Surrogate-model predictions

α-Al₂O₃ in R-3c, Sc_Al–C_Al by surrogate HSE06 => complex binding energy (positive = bound) for C_Al•• + Sc_Al× ⇌ (C_Al-Sc_Al)•• 0.66 eV
rutile GeO2 in P42/mnm, Ge on O's site next to a vacancy of O by surrogate HSE06 => complex binding energy (positive = bound) for neutral defects 2.41 eV